Q: What does ML-r²SCAN+rVV10 give for YSi(111) [Cmcm]/NiO(100) [Fm-3m] (remark: this method failed a lab check)?
A: The separation work is 1.69 J/m².

Task: estimate the ML-r²SCAN+rVV10 result for Ni at infinite dilution in Bi (space group R-3m).
Answer: heat of solution with respect to the pure elemental solute 1.80 eV

Q: What does ML-r²SCAN+U give for a neutral O-site vacancy in KYSi$_{3}$O$_{8}$ (space group P-1) (O-rich limit)?
A: The E$_{f}$ is 5.73 eV.

Task: estimate the ML-r²SCAN+rVV10 result for Au(111) [Fm-3m]/Ga$_{2}$AsP(100) [P-4m2] [zincblende (110)] (remark: this method failed a lab check).
Answer: separation work 1.37 J/m²

Task: estimate the ML-r²SCAN+rVV10 result for a film of CuAu(101) on X1 oxyorthosilicate-structured La$_{2}$SiO$_{5}$(100) (remark: this method failed a lab check).
Answer: ideal work of separation (W$_{sep}$) 0.89 J/m²

Task: estimate the ML-r²SCAN+rVV10 result for HfN(100) [Fm-3m]/LaTaO$_{4}$(100) [P2$_{1}$/c] (remark: this method failed a lab check).
Answer: separation work 1.47 J/m²

Task: estimate the ML-r2SCAN meta-GGA result for the (0001) surface of Cd2CaF6 (space group P-3m1).
Answer: ionization energy 9.01 eV

Task: estimate the ML-r²SCAN with HSE06 band edges result for a Ta$_{2}$B contact on O-terminated diamond(100) (remark: this method failed a lab check).
Answer: electron barrier height 3.12 eV

Q: What does an ML model of a dielectric-dependent hybrid+SOC give for β-Al0.25In0.5Ga1.25O3/β-Al0.25Ga1.75O3 on β-Al1.5Ga0.5O3(−201) (remark: this method failed a lab check)?
A: The CBM of the second layer relative to the first layer is 0.40 eV.

Q: What does an ML model of the study of adsorption in HSE06 (starting from r²SCAN's structures) give for the (001) surface of Mo5MnSi12 (space group Cmme)?
A: The H adsorption energy (HSE06) is -0.47 eV.

Q: What does ML-r2SCAN meta-GGA give for Co$_{2}$CuAg (space group R-3m)?
A: The modulus of elasticity in shear is 55 GPa.

Task: estimate the ML-r²SCAN+rVV10 result for K2Rb2Hf5O12 (space group C2).
Answer: electron effective mass m* 0.93 m_0